Estimates from a network trained on simulations for real and hypothetical materials (not simulated directly).

ML-DFT-r2SCAN predicts that Y9Zn2Cu3Ag6 (P4/mmm, tetragonal) has a bulk modulus of 75 GPa.
an ML model of the study of a defect (r2SCAN, against HSE06's band edges, with one trapped carrier's self-interaction removed) gives Ga on Sn's site in SnGe3O8 (Immm) (remark: further charges may be stable) a defect's formation energy in mid-gap, under the growth that favours it of 0.35 eV.
ML-r2SCAN+rVV10 gives a-Se18Ge14S68 (remark: a learned potential made the glass) a Young's modulus of 10.9 GPa.
ML-DFT-r2SCAN gives Ir3N2 (Fdd2) a predicted band gap of 0.00 eV.
ML-r2SCAN+rVV10 gives amorphous 48.1Nb2O5–37La2O3–14.8SiO2 (mol%) (remark: a learned potential made the glass) a Young's modulus of 75 GPa.
ML-r2SCAN+rVV10 with HSE06 band edges gives TaSe2/single-layer PbI2 (remark: this method failed a lab check) an electron barrier of 1.36 eV.
ML-DFT-r2SCAN gives MgTaN2 (Ama2, orthorhombic) a resistivity at 300 K of 68 μΩ cm.
ML-DFT-r2SCAN gives Y3CrPt12(102) surface (P4/mmm, tetragonal) a surface energy of 1.87 J/m².
ML-DFT-r2SCAN predicts that Ba4YGa5 (P4mm, tetragonal) has a shear modulus of 18.8 GPa.
ML-r2SCAN+rVV10 with HSE06 band edges gives InSb (100) [F-43m] contacted by Pd5B2 (100) [C2/c] (remark: this method failed a lab check) an electron barrier of -0.02 eV.
ML-DFT-r2SCAN predicts that Sc4Pd3Pt (P6/mmm, hexagonal) has a resistivity at 300 K of 20.2 μΩ cm.
ML-r2SCAN+rVV10 predicts that MnPt6Bi (P4/mmm) has a bulk modulus of 212 GPa.
ML-r2SCAN with HSE06's shift gives amorphous 94SiO2–6BaO (mol%) (remark: a learned potential made the glass; this method failed a lab check) a predicted Tauc gap of 7.11 eV.
ML-r2SCAN+rVV10 gives amorphous 56ZnO–25SiO2–19SnO2 (mol%) (remark: a learned potential made the glass) a formation energy of -2.03 eV/atom.
ML-DFT-r2SCAN predicts that BiSc3S6(100) surface (P2_1/m, monoclinic) has a surface energy of 0.50 J/m².
ML-HSEsol predicts that Sr11Zn4BeTe16 (I-42m, tetragonal) has a predicted band gap of 2.08 eV.
ML-DFT-r2SCAN predicts that Sn5As4S (I4/mmm, tetragonal) has a predicted band gap of 0.00 eV.
ML-r2SCAN+U gives Ba3V2NbO9 (C2/m) a hole mass of 2.64 m_e.
ML-DFT-r2SCAN predicts that TmPd2Ga (Fm-3m, cubic) has a resistivity at 300 K of 30.4 μΩ cm.
ML-DFT-r2SCAN gives Y3Mg2HfS8 (R-3m, rhombohedral) a predicted band gap of 0.00 eV.
ML-DFT-HSE06 gives K2ZrI2Br4(11-2) surface (C2/m, monoclinic) (from the bulk band edges) an ionization potential of 6.84 eV.
ML-r2SCAN+rVV10 gives Na4InAl3O2Ge14 (Pm, monoclinic) (temperature: 300) a mean lattice thermal conductivity with one isotope of each element at 300 K by the Boltzmann equation in r2SCAN of 2.88 W/(m K).
ML-r2SCAN+rVV10 with HSE06 band edges predicts that ZnGa2O4 (110) [Fd-3m] contacted by LaTe (100) [Fm-3m] (remark: this method failed a lab check) has an electron barrier of 0.29 eV.
ML-HSE06 + spin-orbit coupling predicts that the InGaAs (In content 87.5%)/InP heterojunction on AlAs(110) (remark: this method failed a lab check) has an electron barrier from the first layer into the second of 0.42 eV.